At the ML-r2SCAN level, hexagonal AcGa$_{2}$Al$_{3}$ (P6/mmm) shows a room-temperature resistivity of 17.6 μΩ cm. At the ML-r2SCAN level, the 4H-SiC(0001)–Mo$_{3}$Ge interface shows a specific interfacial energy of 2.08 J/m². According to ML-r2SCAN, the (0001) surface plane of trigonal Co$_{2}$NiPt$_{3}$ (P$\bar{3}$m1) has a work function of 5.01 eV. At the ML-r2SCAN+rVV10 level, the Ti$_{2}$N(110)–CoAl(110) interface (remark: this method failed a lab check) shows an ideal work of separation (W$_{sep}$) of 3.21 J/m². According to ML-r2SCAN, the (10$\bar{1}$3) surface plane of hexagonal Ba$_{3}$MgNb$_{2}$O$_{9}$ (P6$_{3}$/mmc) has a surface energy of 1.16 J/m². According to ML-r2SCAN, amorphous SiO2/HfO2 with an oxide layer of 50% Ba and 50% V (remark: a learned potential made the glass; this method failed a lab check; the HfO2 is largely crystalline) has a threshold voltage shift ΔV$_{th}$ of -0.775 V. According to ML-r2SCAN, monoclinic LaPd$_{6}$Ge$_{4}$ (P2/m) has a bulk elastic modulus of 134 GPa. At the ML model of a dielectric-dependent hybrid + spin-orbit coupling level, the La$_{0.5}$Y$_{0.5}$Al$_{0.5}$Sc$_{0.5}$O$_{3}$/CaSnO$_{3}$ heterojunction, pseudomorphic on GdScO$_{3}$(001) (remark: this method failed a lab check) shows a conduction-band offset (second layer minus the first layer) of -2.44 eV. According to ML-r2SCAN+rVV10, amorphous Si73B16Y11 oxide (remark: a learned potential made the glass) has a dens. of 2.51 g/cm³. According to ML-r2SCAN, the (0 0 1) surface plane of tetragonal Sr$_{2}$CaHfSnO$_{3}$ (P4/nmm) has a work function of 1.84 eV. According to ML-HSE06 + spin-orbit coupling, GaAs0.875P0.125/GaAs0.8125Sb0.1875 on GaAs0.375Sb0.625(001) (remark: this method failed a lab check) has a valence-band offset (first layer minus the second layer) of -0.11 eV. According to ML-HSE06 + spin-orbit coupling, Al0.25Ga0.75As/Cd0.0625Mg0.9375S0.9375Te0.0625 on GaAs(110) (remark: this method failed a lab check) has a valence-band offset (first layer minus the second layer) of 1.77 eV.